crystal & functional & conduction offset (film less substrate) [eV] \\
\hline
ZrS$_{2}$(0001) on FeAs$_{2}$(101) & ML-r2SCAN+rVV10 with HSE06 band edges & -0.33 \\
Fm-3m RbH(110) on I-42d CuInSe2(101) & ML-r2SCAN+rVV10 with HSE06 band edges & 2.28 \\
LaOS(110) on LaN(100) & ML-r2SCAN+rVV10 with HSE06 band edges & 1.54 \\
BaTe(100) on SrBi$_{2}$Ta$_{2}$O$_{9}$(100) & ML-r2SCAN+rVV10 with HSE06 band edges & 0.62 \\
Mg$_{2}$Ge(110) on KCl(100) & ML-r2SCAN+rVV10 with HSE06 band edges & -1.00 \\
R-3 CaSnO3(10-14) on F-43m BAs(110) & ML-r2SCAN+rVV10 with HSE06 band edges & -0.58 \\
CaF$_{2}$(110) on MgV$_{2}$O$_{6}$(001) & ML-r2SCAN+rVV10 with HSE06 band edges & 3.34 \\
Lu$_{2}$SiO$_{5}$(10$\bar{1}$) on CuGaS$_{2}$(103) & ML-r2SCAN+rVV10 with HSE06 band edges & 1.35 \\